So the ML-estimated C_11 of In0.9Ga0.1Sb is 68 gigapascals.
So the ML-estimated C_11 of K2Co2B2O7 is 171 gigapascals.
So the ML-estimated C_11 of cubic SeF6 [No. 229] is 8.3 gigapascals.